* CaAu2Al [Pnma]: ML-DFT (r2SCAN) ħω_p,min 2.97 eV